Estimates for ideal, clean interfaces

Calculations on tungsten carbide (10-10) grown on YCu5(10-10) with ML-predicted r2SCAN+rVV10 yield a W_sep of 3.81 J/m2. With ML-predicted r2SCAN+rVV10, we obtain for hafnium carbide (100) grown on Mo3B2(110) a W_sep of 4.32 J/m2. With ML-predicted r2SCAN+rVV10, we obtain for MgPd(110) grown on CoSn(10-10) a W_sep of 2.36 J/m2. Calculations on SrHg(100) grown on tetragonal germanium dioxide (100) with ML-predicted r2SCAN+rVV10 (remark: this method failed a lab check: work of separation) yield a W_sep of 2.29 J/m2. Calculations on Fm-3m Pb(111) on C2/m BaBiO3(111) with ML-predicted r2SCAN+rVV10 (remark: this method failed a lab check: work of separation) yield a W_sep of 1.18 J/m2. With ML-predicted r2SCAN+rVV10, we obtain for Cu2SnTe3(010) grown on tantalum diantimonide (001) a W_sep of 1.57 J/m2. Calculations on Cu3Au(100) grown on Sb2TeSe2(0001) with ML-predicted r2SCAN+rVV10 (remark: this method failed a lab check: work of separation) yield a W_sep of 1.15 J/m2. Calculations on molybdenum(110) grown on thallium indium ditelluride (110) with ML-predicted r2SCAN+rVV10 (remark: this method failed a lab check: work of separation) yield a W_sep of 2.29 J/m2.